Within ML-r2SCAN+rVV10, K1 Rb1 S2 Se2 Yb2 (I$\bar{4}$m2) is found to have a phonon contribution to the Helmholtz free energy (T = 1000 K) of -457 meV per atom. Within ML-DFT-r2SCAN, Gd$_5$In$_2$Rh$_3$O$_{15}$ (gadolinium indium rhodium oxide) (P1) is found to have a phonon contribution to the Helmholtz free energy (T = 1000 K) of -245 meV per atom.